According to ML-r²SCAN, Al2O3–Sc2O3 glass (76 mol% Al2O3, 24 mol% Sc2O3) (remark: a learned potential made the glass) has a static dielectric constant of 11.0.

At the ML-r²SCAN level, the (01-1) surface of C6H13NO2 in P1 shows an ionization potential of 5.57 eV.

According to ML-r²SCAN, ZrFeAl2 in P21/m has a plasma frequency of 2.16 eV.

According to ML-r²SCAN, amorphous N82Zr18 oxynitride with 89% N (remark: a learned potential made the glass) has a static dielectric constant of 9.3.

At the ML-r²SCAN level, La2YPt3Ge4 in P-4m2 shows an estimated band gap of 0.00 eV.

At the ML-r²SCAN level, Y6GeAs5 in C2/m shows an estimated band gap of 0.00 eV.

At the ML-r²SCAN level, (Y2O3)0.301(SiO2)0.496(Sc2O3)0.203 glass (remark: a learned potential made the glass) shows a formation energy of -3.47 eV/atom.

According to an ML model of the study of adsorption in HSE06+D4 (starting from r²SCAN's structures), PdSn2 (111) in Fm-3m has an adsorption energy of H by HSE06+D4 of 0.18 eV.

According to ML-r²SCAN+U and HSE06, LaZnCoF7 in Cc has a static dielectric constant of 9.7.

At the ML-r²SCAN level, Rb4Li4CaMg7P8 (011) in Pc shows a surface energy of 0.56 J/m2.

According to ML-r²SCAN, NaTaO2F2 in Cmcm (at 300 K) has an isotopically pure lattice thermal conductivity of 2.94 W/(m K).

According to ML-r²SCAN+rVV10, the Au(111)/monolayer GaSe contact has a unrelaxed work of separation of 0.50 J/m².